Estimates, from a fitted model

ML-estimated average volume per atom [Å³/atom]:
GaSb$_{4}$Br$_{4}$ = 34
Ta$_{2}$NbSiTeS$_{3}$ = 19.4
Bi$_{2}$Cd$_{3}$H$_{4}$O$_{11}$Te = 12.5
Na$_{2}$SiS$_{2}$Te = 26
Al$_{2}$O$_{2}$NI = 18.5
Sc$_{3}$Si$_{9}$Te$_{2}$O$_{9}$ = 16.8
CoNi$_{3}$Ge$_{3}$ = 12.7
SmZn2Pd0.8Al1.2 (I4/mmm) = 18.5
LiNaDyNbO5 = 12.4
Al$_{0.95}$Ga$_{0.05}$N = 10.5
Ca$_{2}$FeAsS$_{6}$ = 22
Sr$_{2}$Zn$_{0.97}$Pb$_{0.03}$Cu$_{2}$S$_{2}$O$_{2}$ = 15.9
ScCoO$_{3}$ = 9.4
Cs$_{7}$BaIn$_{3}$As$_{5}$ = 39
CsNa$_{2}$Li$_{4}$Co$_{7}$O$_{14}$ = 10.4
Mn3AgNO4F6 = 12.5
HfTeWO$_{7}$ = 14.2
Ca$_{3}$Cu$_{3}$P$_{4}$S$_{16}$ = 21
Ga2S2.82Te0.18 = 23
CaV2PtO8 = 13.2
Ca3Bi2H12O12 = 10.4
ScBiSeH$_{4}$ = 15.0
Cd$_{0.9}$Fe$_{0.1}$O = 13.3
BaSeW$_{2}$S$_{9}$ = 25